Output of a DFT surrogate for real and hypothetical materials

With ML-DFT-r2SCAN, we obtain for the trigonal C<sub>3</sub>RuSb<sub>21</sub>Se<sub>7</sub>(10-11) surface in P-3m1, no. 164 a vacuum work function of 4.57 eV. With ML-r2SCAN+rVV10, from the Fermi surface, we obtain for Pd2CuSn2 in P-3m1 an average plasma frequency ω<sub>p</sub> of 5.72 eV. With ML-r2SCAN+rVV10, we obtain for amorphous 65HfO<sub>2</sub>·22.7La<sub>2</sub>O<sub>3</sub>·12.3TiO<sub>2</sub> (remark: a learned potential made the glass) a formation energy relative to the pure elements of -3.73 eV/atom. Calculations on the trigonal CaO<sub>2</sub>(10-12) surface in P3<sub>1</sub>21, no. 152 with ML-DFT-r2SCAN yield a VBM depth below vacuum of 4.31 eV.